Crystal; Space group; System; Functional; Remark; Result
amorphous 42In2O3–29GeO2–26.1SnO2–2.9Ta2O5 (mol%); -; -; ML-r²SCAN; a learned potential made the glass; static dielectric constant 14.7
rhombohedral gallium rhodium oxide Ga6RhO12; R-3; migration of the Ga vacancy, ion charge: 3, path: the easiest; ML-r²SCAN on a learned potential's paths; -; migration barrier 1.49 eV